Task: estimate the ML-r2SCAN meta-GGA result for tetragonal CoRhIrO [P4mm] (remark: probably metallic, and in good metals electrons carry most of the heat).
Answer: minimum lattice thermal conductivity 1.10 W/mK

Task: estimate the ML-DD-RSH-CAM result for P vacancy in AgBPS [Cc] (remark: further charges may be stable).
Answer: (-/0) CTL below the CBM 0.90 eV

Q: What does ML-r2SCAN meta-GGA give for trigonal VMnIrO₆ [P3̄1c]?
A: The magnon bandwidth W is 191 meV.

Q: What does ML-r2SCAN meta-GGA give for orthorhombic UNiSi₂ [Cmcm]?
A: The bulk modulus divided by modulus of rigidity is 1.61.

Q: What does ML-r2SCAN meta-GGA give for a neutral iridium-site vacancy in hexagonal PdIr₂ [P6₃/mmc] (Ir-rich)?
A: The change in net magnetic moment is -0.01 Bohr magnetons.

Q: What does ML-HSE06 hybrid DFT give for monoclinic Ti₂TaTe₆ [C2/m]?
A: The estimated E_g (with SOC) is 0.00 eV.

Task: estimate the ML-r2SCAN shifted to the HSE06 gap result for orthorhombic Na₇Ga₇NO₁₆ [Pmmm].
Answer: optical anisotropy Δn (589 nm) 0.084

Task: estimate the ML-r2SCAN meta-GGA result for tetragonal SrMg₂Si₂ [I4/mmm].
Answer: product of resistivity and electron mean free path along the least favourable axis 48.9 ×10⁻¹⁶ Ω m²